Values estimated by a neural network for materials that may not exist (not simulated directly).

Within ML-r2SCAN shifted to the HSE06 gap, ordered Cs1.5K1.5In2F9 in R-3, rhombohedral is found to have a real part of the refractive index at 589 nm with the electric field perpendicular to c of 1.46.
LaBeB3O7 in Pc, monoclinic was studied in ML-r2SCAN and HSE06, where its largest effective e31 of a substrate-clamped film equals 0.89 C/m2.